Estimated by a model fitted to DFT

Q: What does ML-predicted HSE06 give for one O atom in an interstitial position next to Li at an interstitial site in β-Ga2O3 (remark: shallow levels aren't counted)?
A: The ε(+1/-1) − E_V is 2.61 eV.

Task: estimate the estimated HSE06 result for the Mg_Ga-Sr_Ga complex in zinc-blende GaP.
Answer: fixed-charge binding energy (q = 0) 0.48 eV

Q: What does ML-estimated HSE06 give for a complex of Se replacing an O atom and substitutional Ta on the Ga sublattice in crystalline InGaZnO4, with Ga and Zn ordered in rows?
A: The binding energy at E_F = the conduction band's bottom is -0.1 eV.

Task: estimate the ML-predicted HSE06 result for a rhenium atom occupying a hafnium site next to silicon on the hafnium site in HfO2 (Pca21).
Answer: neutral complex dissociation energy 0.14 eV

Task: estimate the ML-estimated HSE06 result for substitutional Nb on the Al site next to the Sn_Al substitutional defect in wurtzite AlN (P63mc) (remark: shallow levels aren't counted).
Answer: location of ε(0/-1) above the valence band edge 4.32 eV

Task: estimate the ML-HSE06 result for Ag on Si's site next to interstitial Fe in silicon.
Answer: pair binding energy at total charge 0 1.07 eV

Task: estimate the ML-HSE06 result for the Mo_Y-P_Y pair in bixbyite Y2O3.
Answer: pair binding energy at total charge -3 1.11 eV

Task: estimate the ML-estimated HSE06 result for a zirconium vacancy beside silver replacing a zirconium atom in monoclinic ZrO2 (remark: shallow levels aren't counted).
Answer: transition level for -6/-7 relative to the VBM 2.73 eV

Task: estimate the ML-r2SCAN result for Au on interstitial sites in the -1 charge state in LaAlO3 (rhombohedral).
Answer: rate-limiting migration barrier 1.15 eV

Q: What does estimated r2SCAN give for Pt_int in charge state 0 in zinc-blende ZnSe?
A: The migration energy is 0.72 eV.

Q: What does ML-HSE06 give for Al on C's site next to Zn on Si's site in 4H-SiC (P63mc) (remark: shallow levels aren't counted)?
A: The +2/+1 thermodynamic level (from VBM) is 0.21 eV.

Q: What does ML-HSE06 give for one Na atom in an interstitial position in the first coordination shell of interstitial Cr in α-quartz SiO2 (remark: shallow levels aren't counted)?
A: The transition level above valence band (+2/+1) is 3.46 eV.